Calculated results with some random noise added

Within approximate HSE06, Ga on In's site next to Mo on In's site in bixbyite In2O3 is found to have a binding energy (positive if they attract) (Ga_In(0) + Mo_In(+1) → Ga_In–Mo_In(+1)) of 0.32 eV.

Interstitial Ga in charge state +3 in tetragonal SrTiO3 was studied in approximate HSE06, where its migration energy (in all three dimensions) equals 0.32 eV.

Within approximate r2SCAN, the N interstitial with charge -1 in bulk 2H-WSe2 is found to have an activation energy for migration (within the (0 0 1) plane) of 2.38 eV.

The F_O substitutional defect with substitutional F on the O site as its nearest neighbour in bixbyite Sc2O3 was studied in approximate HSE06, where its ε(0/-1) measured down from the conduction band edge equals 0.5 eV.

Y at a site normally held by Zr immediately neighbouring Y substituting for Zr in zircon (ZrSiO4) was studied in approximate HSE06, where its transition level for -1/-2 relative to the VBM equals 0.53 eV.

Within approximate HSE06, Zn on Si's site next to interstitial Cu in diamond cubic Si [Fd-3m] is found to have a position of the 0/-1 level above the VBM of 0.32 eV.

Diffusing N interstitials in orthorhombic NiSi was studied in approximate r2SCAN, where its migration energy (along [1 0 0]) equals 0.4 eV.

Within approximate HSE06, In on Ga's site next to interstitial Ga in β-Ga2O3 is found to have a binding energy (positive if they attract) (between neutral defects) of -0.08 eV.

An extra, interstitial N atom beside Sn at a Hf site in m-HfO2 was studied in approximate HSE06, where its location of ε(+3/+2) above the valence band edge equals 1.7 eV.

Within approximate HSE06, fluorine on the carbon site next to a phosphorus atom occupying a silicon site in 4H-SiC is found to have an equilibrium binding energy at mid-gap of 0.22 eV.

Within approximate HSE06, La at an Al site paired with a Zr_Al substitution in α-Al2O3 is found to have a 0/-1 charge-state transition energy above the VBM of 6.38 eV.

The first-neighbour pair formed by an empty Ge lattice site and F on the O sublattice in rutile GeO2 was studied in approximate HSE06 (remark: F_O–v_Ge can rearrange into a lower defect; v_Ge(-4) may not be converged; v_Ge can rearrange into a lower defect), where its energy lowering upon pairing, F_O(+1) + v_Ge(-4) → F_O–v_Ge(-3) equals 2.69 eV.

Within approximate r2SCAN, the +1 state of F on O moving with a neighbouring V_O in LiTaO3 [R3c] (rhombohedral) is found to have an activation energy for migration (at least along [1 2 -1]) of 2.15 eV.

Interstitially diffusing Ti carrying total charge +4 in BeO (wurtzite) was studied in approximate HSE06 (remark: In r2SCAN another form that isn't compact lies up to 0.1 eV below the one that the barrier counts from), where its migration energy (within the (0 0 1) plane) equals 1.27 eV.

C on Si's site next to a vacancy of O in α-quartz SiO2 was studied in approximate HSE06 (remark: C_Si–v_O(+2) may not be converged), where its pair binding energy at total charge +2 equals 3.5 eV.

An extra O atom between lattice sites and a single Ge atom replacing La side by side in hexagonal La2O3 was studied in approximate HSE06 (remark: the host may rearrange around O_i(+2)), where its defect-pair binding energy for Ge_La(+1) + O_i(+2) → Ge_La–O_i(+3) equals 0.06 eV.

Within approximate HSE06, Si on Al's site next to a vacancy of La in rhombohedral LaAlO3 [R-3c] (remark: at or just beyond a band edge in HSE06) is found to have a ε(-2/-4) − E_V of 6.11 eV.

A complex of substitutional lanthanum on the zirconium sublattice and nitrogen on the oxygen site in monoclinic ZrO2 was studied in approximate HSE06, where its binding energy, neutral complex from neutral partners equals 1.94 eV.

Within approximate HSE06, the C_O-La_Zr complex in HfZrO4 [Pc] (an ordered alloy) is found to have a binding energy (positive if they attract) (C_O(0) + La_Zr(-1) → C_O–La_Zr(-1)) of 0.46 eV.

F on O's site next to a vacancy of Zn in B4 ZnO was studied in approximate HSE06, where its binding energy at E_F = mid-gap equals 1.3 eV.

Within approximate HSE06, As at a Ge site paired with a C_Ge substitution in Ge-I is found to have a E(+1/0) − E_VBM of -0.04 eV.

Interstitial vanadium diffusion in magnesium monoxide [Fm-3m, No. 225] (rock-salt, q = +2, unpaired electrons: 3) was studied in approximate DFT-HSE06 (remark: In r2SCAN a form with the displaced host atom further from the guest, or the host further rearranged, lies up to 0.2 eV below the lowest compact form), where its migration barrier for 3D diffusion equals 1.52 eV.

Interstitial F in fluorite CaF2 was studied in approximate HSE06, where its ε(0/-1) referenced to the valence band edge equals 2.11 eV.

Within approximate HSE06, Sb substituting for Sn paired with a Sb_Sn substitution in rutile SnO2 [P42/mnm] is found to have a E_B (neutral) of -0.54 eV.

O_S bound to a nearest-neighbour S vacancy in the 0 charge state in MoS2 (bulk 2H) was studied in approximate r2SCAN (remark: At the highest saddle the closed shell isn't the lowest electronic state; If the spin changes on the way, to 2 unpaired electrons, the barrier in r2SCAN could be as low as 2.74 eV; If the spin changes on the way, to 2 unpaired electrons, the barrier in HSE06 could be as low as 2.54 eV), where its activation energy for migration (within the (0 0 1) plane) equals 3.11 eV.

A complex of Si substituting for In and an extra, interstitial H atom in zinc-blende InP was studied in approximate HSE06, where its distance of the +2/0 level below the conduction band equals 0.88 eV.

Within approximate HSE06, the nearest-neighbour configuration of a vacant N site and B occupying one Al site in wurtzite AlN (remark: B_Al–v_N(-3) can rearrange into a lower defect; B_Al–v_N can rearrange into a lower defect) is found to have a binding energy of the -3 complex of 1.03 eV.

The interstitial N atom in Cu [Fm-3m] (fcc) was studied in approximate r2SCAN, where its migration barrier (in all three dimensions) equals 1.07 eV.

Within approximate r2SCAN, the Ag_Au–V_Au complex in Au [Fm-3m] (fcc) is found to have a hopping barrier for long-range diffusion (in all three dimensions) of 0.57 eV.

Within approximate HSE06, the O_C substitutional defect in the first coordination shell of Mg occupying one C site in C [Fd-3m] is found to have a binding energy (positive if they attract) (Mg_C(-2) + O_C(0) → Mg_C–O_C(-2)) of 5.18 eV.

Within approximate HSE06, substitutional B on the Ga site directly beside an extra F atom between lattice sites in wurtzite GaN (remark: B_Ga–F_i can rearrange into a lower defect) is found to have a ε(0/-1) − E_V of 1.94 eV.

A carbon atom occupying a nitrogen site next to carbon at a nitrogen site in orthorhombic Si2N2O was studied in approximate HSE06, where its binding energy (positive if they attract) (Fermi level at mid-gap) equals -0.57 eV.